Estimates, from a fitted model

ML-estimated formation enthalpy [eV/atom]:
Sn3Au = -0.11
CoBH4 = -0.09
Gd0.06Nd0.94FeO2.985 = -2.83
Cs6Ca3CoF14 = -3.33
Na3PO4 = -2.51
Rb2W3O10 = -2.27
K5Al3F14 = -3.60
Co1.92Zn0.08Te3O8 = -1.22